Compound  Symmetry  Method  Remark  Result
LiF(110) with a Ta(110) overlayer  -  ML-r2SCAN+rVV10 with HSE06 band edges  -  electron barrier 4.87 eV
rhombohedral B16H12I2  No. 166  ML-HSE06  -  estimated band gap 4.78 eV
crystalline W3Lu on amorphous HfO2  -  ML-r2SCAN  a learned potential made the glass; this method failed a lab check  effective work function 3.67 eV
tetragonal Y3In2GaS8  No. 139  ML-r2SCAN  without LO-TO splitting  top optical phonon 338 cm⁻¹